ML-DFT (r2SCAN) gives arsenic in tungsten at 650 K a free energy of segregation to grain boundaries of -1.86 eV.

ML-r2SCAN+rVV10 with HSE06 band edges gives a VN (100) contact to single-layer BiOI (remark: this method failed a lab check) an electron barrier of -0.51 eV.

ML-DFT (r2SCAN) predicts that tetragonal PdTh$_{2}$ (I4/mcm) has a phonon-limited resistivity at 300 K of 55 μΩ cm.

ML-r2SCAN+rVV10 with HSE06 band edges predicts that a substitutional nitrogen impurity at the selenium site in trigonal AgP$_{2}$Se$_{6}$Y (P$\bar{3}$1c) (remark: further charges may be stable) has a transition level above valence band (0/-1) of 0.44 eV.